A fitted model's guesses (not simulated directly)

Calculations on Pm-3m SrMg(100) on P-3m1 BaMg2Bi2(0001) with ML-r2SCAN+rVV10 yield a dipole potential step across the interface of 0.02 eV.

Calculations on NiPTe₄ (space group C2/m) with ML-r2SCAN+rVV10 yield an average acoustic velocity of 1.72 km/s.

With ML-r2SCAN, we obtain for W₄Nb₂Sc₄C₉ (space group Pmm2) an imaginary part of the interband dielectric function at 0.75 eV of 26.8.

With ML-r2SCAN, we obtain for Rh₂ReMgSm₂O₉ (space group Ima2) (remark: 4f moments left out) a magnetic moment per atom of 0.001 μB/atom.